Estimated by a model fitted to DFT

formula, space group, case, theory, result
zinc-blende GaP, -, "N on P moving with a neighbouring V_P, q = +1", estimated r2SCAN, migration barrier 2.73 eV
Al2O3, C2/m, "O-site Se with an adjacent O vacancy in the +2 charge state, θ-phase", estimated HSE06, migration enthalpy 2.68 eV
Ge, Fd-3m, "interstitial Pd atom with charge +2, diamond-cubic", estimated r2SCAN, migration enthalpy 0.44 eV
GaAs, F-43m, "Fe migration by the interstitial mechanism, zinc-blende, charge +2", ML-estimated r2SCAN, energy barrier for diffusion (excluding formation) 0.66 eV
ZrO2, -, "-5 state of the Al_Zr–V_Zr complex, monoclinic", ML-r2SCAN, migration enthalpy 2.25 eV
ZrSiO4, I41/amd, "interstitial bromine diffusion, zircon-type, charge -1", surrogate HSE06, migration barrier 0.13 eV
rhombohedral yttrium oxyfluoride, R-3m, "interstitial vanadium diffusion, q = +3", surrogate DFT-HSE06, migration barrier 1.85 eV
ZnSe, F-43m, "Mo interstitial [0], zinc-blende", ML-estimated r2SCAN, long-range migration barrier 0.98 eV
SiC, F-43m, "W_i in the +3 charge state, 3C", estimated r2SCAN, activation energy for migration 2.29 eV
CaF2, -, "vacancy-assisted Si on Ca sites (with V_Ca) [-2], fluorite-type", estimated HSE06, migration enthalpy 1.78 eV
BeO, -, "Ga interstitial in the +3 charge state, wurtzite", ML-estimated r2SCAN, energy barrier for diffusion (excluding formation) 1.55 eV
zinc-blende ZnS, -, Si interstitial in the +2 charge state, ML-estimated r2SCAN, energy barrier for diffusion (excluding formation) 0.88 eV
Y2O3, Ia-3, "vacancy-mediated S diffusion, bixbyite, on O's site, paired with a vacancy of O, charge 0", ML-estimated HSE06, hopping barrier for long-range diffusion 2.98 eV
Si2N2O, Cmc21, "interstitial Mn diffusion, orthorhombic, charge +2", ML-estimated r2SCAN, energy barrier for diffusion (excluding formation) 0.46 eV
wurtzite GaN, -, +2 state of interstitially diffusing Se, estimated HSE06, rate-limiting migration barrier 1.28 eV
LaAlO3, -, "Cr(i) carrying total charge +2, rhombohedral", ML-predicted r2SCAN, migration barrier 1.58 eV